Estimates, from a fitted model

For each compound: ML-estimated enthalpy of formation [eV per atom]; ML-estimated Debye characteristic temperature [K]; ML-estimated shear modulus [GPa]; ML-estimated melting point [K]
C1 O4 Si1, -2.29 448 23.8 870
Gd2 Ni1 O4, -3.02 378 69 2200
MgZrF6, -3.97 438 39.2 1500
Ce1 Ga8 O17 Sr3, -2.62 419 45.0 1800
Cs5 F21 Hf4, -3.79 190 12.5 890
As1 N1 Te1, 0.20 230 24.4 810
Gd1 S3, -1.55 263 29.2 1400
Co1 H6 O7 S1, -1.24 433 20.8 610
Hg0.23Zn0.77Se (F-43m, No. 216), -0.69 229 24.5 1400
Mn3 Ni1, -0.14 426 72 1400
Fe4 Ir3 La3 Nb2, -0.36 210 34.6 1500
Na3IrBrO3 (Pmn21), -1.49 248 17.2 1000
Cu1 Ga2 O4, -1.85 517 70 1600
Ca3Ga2N4, -0.94 519 69 1700
N1 Rh1, 0.08 457 105 1700
Al3 C2, -0.29 820 109 2200